Compound; Space group; Method; Bulk elastic modulus [GPa]
Tm3AlGaFeO8; P-1; ML-PBEsol; 178